Estimated by a model fitted to DFT

Q: What does estimated HSE06 give for the Te_O-W_Hf complex in polar orthorhombic HfO2 (remark: shallow levels aren't counted)?
A: The position of the -4/-6 level above the VBM is 5.82 eV.

Task: estimate the ML-predicted HSE06 result for Li at a La site next to Sn replacing a La atom in A-type La2O3 (remark: shallow levels aren't counted).
Answer: location of ε(+1/-1) above the valence band edge 1.28 eV